Rough figures, taken from calculations and perturbed at random

monoclinic ordered Hf0.5Zr0.5O2 [Pc], O vacancy adjacent to a Ta atom occupying a Hf lattice site (V_O–Ta_Hf), an ordered alloy | approximate HSE06 | pairing energy ((Ta_Hf–V_O)⁰ from Ta_Hf⁰ + V_O⁰, energy released on pairing): 0.64 eV